Learned estimates of DFT results (not calculations)

When BiCaBaSbO6 (space group #16) is calculated with ML-r2SCAN meta-GGA, the predicted band gap is 2.5 eV.